Estimates for ideal, clean interfaces

With ML-estimated r2SCAN+rVV10, we obtain for R-3m NiCl2(0001) on Fm-3m Rb2SnCl6(111) a work of separation of 0.23 J/m².

Calculations on I4/mcm Mo$_{5}$Si$_{3}$(101) on an Imm2 Cu$_{2}$SnTe$_{3}$(121) substrate with ML-estimated r2SCAN+rVV10 yield a work of separation of 2.75 J/m².